# Properties predicted by machine learning for possibly hypothetical materials

Calculations on BaAsO3Cl [Pnma] (at 300 K) with ML-DFT (r2SCAN) yield a percentage of lattice thermal conductivity from wave-like tunnelling of 16.7.
Calculations on Hg3(GaO3)2 [R-3c] (at 300 K) with ML-r2SCAN+rVV10 yield a percentage of lattice thermal conductivity from wave-like tunnelling of 6.8.
With ML-r2SCAN+rVV10, we obtain for Li4Ga3As3O13 [C2] (for T = 300 K) a percentage of lattice thermal conductivity from wave-like tunnelling of 11.6.
Calculations on Ba2SnO4 [Pbam] (for T = 300 K) with ML-DFT (r2SCAN) yield a percentage of lattice thermal conductivity from wave-like tunnelling of 7.2.
Calculations on MnPbO4 [Cmmm] (at 300 K) with ML-r2SCAN+U yield a percentage of lattice thermal conductivity from wave-like tunnelling of 1.7.
With ML-DFT (r2SCAN), we obtain for Na5Lu4Si4O16F [I-4] (for T = 300 K) a percentage of lattice thermal conductivity from wave-like tunnelling of 28.7.
With ML-r2SCAN+rVV10, we obtain for Zn3(AlO3)2 [R-3c] (for T = 300 K) a percentage of lattice thermal conductivity from wave-like tunnelling of 4.0.
With ML-r2SCAN+rVV10, we obtain for Zn5TeS4 [I-4m2] (for T = 300 K) a percentage of lattice thermal conductivity from wave-like tunnelling of 1.2.
Calculations on CaGa2SiO6 [P-1] (for T = 300 K) with ML-DFT (r2SCAN) yield a percentage of lattice thermal conductivity from wave-like tunnelling of 9.5.
With ML-DFT (r2SCAN), we obtain for BaCaGaSbO6 [Cc] (for T = 300 K) a percentage of lattice thermal conductivity from wave-like tunnelling of 16.1.
Calculations on Sr4SnSi [R-3m] (for T = 300 K) with ML-DFT (r2SCAN) yield a percentage of lattice thermal conductivity from wave-like tunnelling of 4.4.
Calculations on BaCaSn [Pnma] (at 300 K) with ML-DFT (r2SCAN) yield a percentage of lattice thermal conductivity from wave-like tunnelling of 5.1.
With ML-DFT (r2SCAN), we obtain for Ag2Cu2TiSe4 [I-42m] (at 300 K) a percentage of lattice thermal conductivity from wave-like tunnelling of 16.0.
Calculations on Al2Ge2O7 [C2/m] (for T = 300 K) with ML-DFT (r2SCAN) yield a percentage of lattice thermal conductivity from wave-like tunnelling of 6.4.
With ML-DFT (r2SCAN), we obtain for ZrGe2O6 [C2/c] (for T = 300 K) a percentage of lattice thermal conductivity from wave-like tunnelling of 12.2.
With ML-r2SCAN+rVV10, we obtain for K2S2 [Immm] (for T = 300 K) a percentage of lattice thermal conductivity from wave-like tunnelling of 7.4.